Rough figures, taken from calculations and perturbed at random.

The table lists the approximate r²SCAN (Ansatz, on a learned potential's structure, mesh ang: 32) segregation energy per defect for a Σ5(210) GB in Cu with S substituted at the compressed site as -1.23 eV.
Density functional theory with approximate DFT-r2SCAN puts the segregation energy per defect for the Mo Σ13(510) GB with substitutional S at the small-volume site at -2.03 eV.
In the case of a Σ3(112) grain boundary in Cu with S in hole 1 and O in hole 2 and O for its tight atom, the segregation energy per defect from approximate r²SCAN (VASP, on a learned potential's structure, cutoff ev: 450, mesh ang: 32) is -0.36 eV.
Approximate DFT-r2SCAN puts the segregation energy per defect for a Σ9(114) grain boundary in Ir with its roomy atom taken out and its tight atom taken out, in a 2-fold cell at about 0.13 eV.
The segregation energy per defect that approximate r²SCAN (Ansatz, on a learned potential's structure, mesh ang: 24) assigns to a Σ = 3 (112) boundary in tungsten with P_W at the site of large free volume is -1.02 eV.
Within the approximate r²SCAN (VASP, on a learned potential's structure, cutoff ev: 450, mesh ang: 32, semicore: True) approximation, the segregation energy per defect for a (10-13) grain boundary in ruthenium doped interstitially with oxygen at position 1 takes the value -0.67 eV.
Note that the approximate DFT-r2SCAN segregation energy per defect for the Cl-doped Ir Σ3(111) GB (substitution at the open site, 2-fold cell) is -1.98 eV.
Checked the approximate DFT-r2SCAN segregation energy per defect for a Σ3 (110) twist boundary in molybdenum with sulfur replacing the host atoms at both the large-volume and the small-volume site and got about -1.22 eV.
In the approximate DFT-r2SCAN description of the Σ11(332) tungsten grain boundary co-doped with interstitial phosphorus (site 2) and interstitial oxygen (site 3), the segregation energy per defect is -2.64 eV.
Based on approximate r²SCAN (Ansatz, on a learned potential's structure, coarse mesh), the segregation energy per defect for the second configuration of the Rh Σ19(331) GB with interstitial H at site 2 and O substituted at the compressed site, in a 3-fold supercell is estimated at 0.10 eV.
Estimated segregation energy per defect for a Σ13(320) iridium grain boundary with chlorine replacing the host atom at the large-volume site (approximate LDA (Quantum ESPRESSO, on a learned potential's structure)): -3.03 eV.
Estimated segregation energy per defect for the Σ7(123) grain boundary of W with one O atom added in cavity no. 1 (approximate LDA (VASP, on a learned potential's structure)): -2.7 eV.
